Estimated by a model fitted to DFT

zinc-blende AlAs (No. 216), Be<sub>i</sub> migration, charge state +2 by estimated r²SCAN => migration barrier 0.49 eV
HfZrO4 (Pc), Al on Hf's site next to Te on O's site, an ordered alloy by ML-predicted HSE06 => binding energy of the complex (isolated defects minus complex) for Al<sub>Hf</sub><sup>1-</sup> + Te<sub>O</sub><sup>2+</sup> ⇌ (Al<sub>Hf</sub>-Te<sub>O</sub>)<sup>1+</sup> 2.07 eV
3C-SiC (No. 216), migration of the O<sub>C</sub>–Va<sub>C</sub> pair, charge state 0 by estimated r²SCAN => migration barrier 4.22 eV
α-Al<sub>2</sub>O<sub>3</sub> (No. 167), N<sub>O</sub>-K<sub>i</sub> associate by surrogate HSE06 => binding energy of the complex (isolated defects minus complex) for p-type limit, E<sub>F</sub> = E<sub>v</sub> -1.02 eV
rock-salt MgO, In<sub>Mg</sub>-Li<sub>Mg</sub> associate by ML-estimated HSE06 => binding energy of the complex (isolated defects minus complex) for neutral pair from neutral constituents 6.18 eV
N2 O1 Si2 (No. 36), Sr<sub>Si</sub>-Li<sub>i</sub> associate by ML-predicted HSE06 (remark: shallow levels aren't counted) => E(1+/0) - E<sub>VBM</sub> 1.17 eV
quartz (SiO<sub>2</sub>) (No. 154), Sn<sub>Si</sub>-Cr<sub>i</sub> associate by ML-HSE06 => binding energy of the complex (isolated defects minus complex) for Sn<sub>Si</sub><sup>1-</sup> + Cr<sub>i</sub><sup>0</sup> ⇌ (Sn<sub>Si</sub>-Cr<sub>i</sub>)<sup>1-</sup> 1.11 eV
baddeleyite-type HfO<sub>2</sub>, P<sub>Hf</sub>-Sr<sub>Hf</sub> associate by ML-predicted HSE06 => binding energy of the complex (isolated defects minus complex) for P<sub>Hf</sub><sup>1+</sup> + Sr<sub>Hf</sub><sup>0</sup> ⇌ (P<sub>Hf</sub>-Sr<sub>Hf</sub>)<sup>1+</sup> 1.4 eV
diamond-cubic C (No. 227), migration of the Li<sub>C</sub>–Va<sub>C</sub> pair, charge state +1 by surrogate HSE06 => migration barrier 6.69 eV
bixbyite In<sub>2</sub>O<sub>3</sub> (No. 206), Ni<sub>In</sub>-Va<sub>In</sub> associate by estimated HSE06 (remark: shallow levels aren't counted) => E(0/1−) - E<sub>VBM</sub> 1.65 eV
baddeleyite (ZrO<sub>2</sub>), In<sub>Zr</sub>-Mg<sub>Zr</sub> associate by ML-estimated HSE06 => binding energy of the complex (isolated defects minus complex) for In<sub>Zr</sub><sup>1-</sup> + Mg<sub>Zr</sub><sup>1+</sup> ⇌ (In<sub>Zr</sub>-Mg<sub>Zr</sub>)<sup>0</sup> 0.82 eV
LaAlO3 (R-3c), Ge migration by the interstitial mechanism, rhombohedral, charge +4 by surrogate HSE06 => migration barrier 1.85 eV
beta-Ga2O3 (C2/m), As on Ga's site next to La on Ga's site by surrogate HSE06 => binding energy of the complex (isolated defects minus complex) for As<sub>Ga</sub><sup>0</sup> + La<sub>Ga</sub><sup>0</sup> ⇌ (As<sub>Ga</sub>-La<sub>Ga</sub>)<sup>0</sup> 0.25 eV
CuAu-type InGaAs<sub>2</sub>, Cu<sub>In</sub>-Na<sub>In</sub> associate, an ordered alloy by ML-estimated HSE06 (remark: shallow levels aren't counted) => E(0/1−) - E<sub>VBM</sub> 0.12 eV
B1 N1 (No. 216), S<sub>N</sub>-Co<sub>i</sub> associate by ML-predicted HSE06 => binding energy of the complex (isolated defects minus complex) for neutral pair from neutral constituents 1.9 eV
zinc-blende GaAs, Ba<sub>Ga</sub>-Hf<sub>Ga</sub> associate by ML-HSE06 (remark: shallow levels aren't counted) => E(1+/0) - E<sub>VBM</sub> 0.14 eV
wurtzite ZnO (P63mc), C on O's site next to Li on Zn's site by ML-HSE06 (remark: shallow levels aren't counted) => E(3+/1+) - E<sub>VBM</sub> 1.08 eV
wurtzite AlN (No. 186), As<sub>N</sub>-Sc<sub>Al</sub> associate by ML-HSE06 (remark: shallow levels aren't counted) => E(1+/0) - E<sub>VBM</sub> 1.46 eV
Te1 Zn1 (No. 216), Ta<sub>Zn</sub>-H<sub>i</sub> associate by estimated HSE06 => binding energy of the complex (isolated defects minus complex) for neutral pair from neutral constituents 2.41 eV
cuprite (Cu<sub>2</sub>O), Ti<sub>Cu</sub>-Zn<sub>Cu</sub> associate by ML-estimated HSE06 => binding energy of the complex (isolated defects minus complex) for Ti<sub>Cu</sub><sup>0</sup> + Zn<sub>Cu</sub><sup>0</sup> ⇌ (Ti<sub>Cu</sub>-Zn<sub>Cu</sub>)<sup>0</sup> 0.6 eV
zircon-type HfSiO<sub>4</sub>, Ta<sub>Si</sub>-Zn<sub>Si</sub> associate by ML-estimated HSE06 (remark: shallow levels aren't counted) => E(0/1−) - E<sub>VBM</sub> 1.43 eV
wurtzite GaN (P63mc), Si on Ga's site next to Y on Ga's site by ML-HSE06 => binding energy of the complex (isolated defects minus complex) for Si<sub>Ga</sub><sup>1+</sup> + Y<sub>Ga</sub><sup>0</sup> ⇌ (Si<sub>Ga</sub>-Y<sub>Ga</sub>)<sup>1+</sup> 0.14 eV
diamond-cubic Si (No. 227), migration of the Ba<sub>Si</sub>–Va<sub>Si</sub> pair, charge state +2 by ML-estimated HSE06 => migration barrier 2.39 eV
α-quartz GeO<sub>2</sub>, H<sub>i</sub>-Na<sub>i</sub> associate by estimated HSE06 => binding energy of the complex (isolated defects minus complex) for n-type limit, E<sub>F</sub> = E<sub>c</sub> 0.84 eV
zinc-blende SiGe (No. 216), As<sub>Ge</sub>-K<sub>i</sub> associate, an ordered alloy by ML-predicted HSE06 => binding energy of the complex (isolated defects minus complex) for As<sub>Ge</sub><sup>1+</sup> + K<sub>i</sub><sup>1+</sup> + 2 e⁻ ⇌ (As<sub>Ge</sub>-K<sub>i</sub>)<sup>0</sup> 0.18 eV
diamond-cubic Ge (No. 227), migration of the I<sub>Ge</sub>–Va<sub>Ge</sub> pair, charge state +1 by ML-estimated HSE06 => migration barrier 1.53 eV
tetragonal SrTiO3 (I4/mcm), Hf on Sr's site next to Sc on Ti's site by surrogate HSE06 (remark: shallow levels aren't counted) => E(1+/0) - E<sub>VBM</sub> 3.26 eV
zinc-blende InP (No. 216), N<sub>i</sub> migration, charge state -1 by estimated r²SCAN => migration barrier 1.56 eV
anatase TiO<sub>2</sub> (No. 141), Ba<sub>Ti</sub>-Ca<sub>Ti</sub> associate by estimated HSE06 => binding energy of the complex (isolated defects minus complex) for neutral pair from neutral constituents 0.87 eV
WSe2 (P63/mmc), Sn migration by the interstitial mechanism, bulk 2H, charge +2 by ML-HSE06 => migration barrier 1.54 eV